Estimated by a model fitted to DFT

hcp Os(0001) deposited on hexagonal Hf(0001) by surrogate r2SCAN+rVV10 -> interface separation energy 5.75 J/m2
CsCl-type YbPd(110) deposited on hexagonal SrPd5(0001) by surrogate r2SCAN+rVV10 -> interface separation energy 3.36 J/m2
I4/mcm Ta2B(211) on Fm-3m TiN(100) by surrogate r2SCAN+rVV10 -> interface separation energy 2.51 J/m2
cubic Pd3Sn(100) deposited on rutile IrO2(100) by surrogate r2SCAN+rVV10 -> interface separation energy 2.18 J/m2